These calculated values have been blurred a little, so none is exact

approximate HSE06 predicts that a C_Si substitution paired with a Na atom at an interstitial site in alpha-quartz SiO2 in P3221 (remark: C_Si–Na_i can rearrange into a lower defect) has a transition level above valence band (+1/0) of 6.43 eV.
approximate HSE06 gives substitutional As on the Si site paired with S on the C sublattice at nearest-neighbour distance in 4H-SiC in P63mc a fixed-charge binding energy for As_Si(+1) + S_C(+1) → As_Si–S_C(+2) of -0.58 eV.
approximate HSE06 predicts that a complex of the Ti_Hf substitutional defect and the O_i defect at nearest-neighbour separation in polar orthorhombic HfO2 in Pca21 has a fixed-charge binding energy (q = 0) of 0.16 eV.
approximate r2SCAN predicts that interstitial chromium diffusion in HfZrO4 in Pc (ordered ferroelectric, charge 0, unpaired electrons: 2) (remark: If the spin changes on the way, to 4 unpaired electrons, the barrier in r2SCAN could be as low as 1.94 eV; If the spin changes on the way, to 4 unpaired electrons, the barrier in HSE06 could be as low as 1.79 eV) has a migration barrier (along [1 0 0]) of 2.44 eV.
approximate HSE06 predicts that Li on Zn's site next to Sn on Ga's site in InGaZnO4 in P2/m (an ordered alloy) has a pair binding energy for a Fermi level at the conduction band's bottom of 0.79 eV.
approximate HSE06 gives N substituting for O next to the N_O substitutional defect in cubic Sc2O3 a binding energy when E_F lies at the conduction band's bottom of -0.26 eV.
approximate HSE06 gives the Be_B-V_B complex in bulk hexagonal BN (remark: Be_B–v_B can rearrange into a lower defect; v_B can rearrange into a lower defect) a reaction energy gain for Be_B(-1) + v_B(-1) → Be_B–v_B(-2) of -0.2 eV.
approximate HSE06 predicts that Cl substituting for O paired with Ga replacing a Zr atom in monoclinic ZrO2 (remark: the host may rearrange around Cl_O–Ga_Zr(+4)) has a +4/0 thermodynamic level (from VBM) of 0.3 eV.
approximate r2SCAN predicts that the interstitial Sn atom carrying total charge +4 in wurtzite AlN (remark: r2SCAN's barrier changed by -0.40 eV from the smaller supercell to the larger, so it may not be converged in the cell's size; In r2SCAN a form with the displaced host atom further from the guest, or the host further rearranged, lies up to 0.5 eV below the lowest compact form) has a hopping barrier for long-range diffusion (within the (0 0 1) plane) of 2.81 eV.
approximate HSE06 gives the Hf_Al-H_i complex in corundum (Al2O3) a defect-pair binding energy for Hf_Al(0) + H_i(-1) → Hf_Al–H_i(-1) of 1.06 eV.
approximate HSE06 predicts that S substituting for C in the first coordination shell of a single Si atom replacing C in cubic diamond (C) has a neutral binding energy of 0.06 eV.
approximate HSE06 predicts that Mn at a Ga site next to O in place of one N atom in hexagonal GaN has a charge-conserving binding energy for Mn_Ga(-1) + O_N(+1) → Mn_Ga–O_N(0) of 1.36 eV.
approximate HSE06 gives the Al_Zn-V_Zn pair in zinc-blende ZnS in F-43m a binding energy, neutral complex from neutral partners of 2.81 eV.
approximate r2SCAN predicts that Ge migration by the interstitial mechanism in In2O3 in Ia-3 (bixbyite, charge +2) has a migration barrier (in all three dimensions) of 0.84 eV.
approximate HSE06 gives an interstitial F atom immediately neighbouring the H interstitial in silicon (remark: at or just beyond a band edge in HSE06) a +2/0 charge-state transition energy above the VBM of -0.15 eV.
approximate r2SCAN gives the interstitial He atom [0] in β-Ga2O3 an activation energy for migration (along [0 1 0]) of 0.3 eV.
approximate HSE06 gives N on O's site in zircon (ZrSiO4) (remark: N_O(+5) can rearrange into a lower defect; N_O(+5) may not be converged; the host may rearrange around N_O(+4); the host may rearrange around N_O(+5)) a transition level above valence band (+5/+4) of 0.64 eV.
approximate HSE06 predicts that the first-neighbour pair formed by a single Na atom replacing Ca and a single Ca vacancy in fluorite CaF2 (remark: the host may rearrange around Na_Ca–v_Ca(-1); the host may rearrange around v_Ca(0)) has a binding energy (positive if they attract) (Na_Ca(-1) + v_Ca(0) → Na_Ca–v_Ca(-1)) of 0.26 eV.
approximate HSE06 gives C on Si's site in β-Si3N4 in P63/m (remark: C_Si(-4) can rearrange into a lower defect; some electrons of C_Si(-4) may be the host's own; C_Si(-4) may not be converged) a ε(-2/-4) − E_V of 5.61 eV.
approximate HSE06 gives a nearest-neighbor pair of the Mo vacancy and substitutional Se on the S sublattice in molybdenite (MoS2) in P63/mmc a transition level for -1/-2 relative to the VBM of 0.85 eV.
approximate HSE06 predicts that a vacancy of O next to interstitial H in bixbyite Y2O3 (remark: the atom fills the vacancy) has a transition level above valence band (+3/+1) of 2.02 eV.
approximate HSE06 predicts that a Ti_Hf substitution beside Si replacing a Hf atom in HfSiO4 in I41/amd has a -1/-2 charge-state transition energy above the VBM of 5.4 eV.